Surrogate-model predictions

{"formula": "Sn(110) (I41/amd) with a Ti4O5(100) (I4/m) overlayer", "xc": "estimated r2SCAN+rVV10", "ideal work of separation (W_sep) [J m⁻²]": 1.7}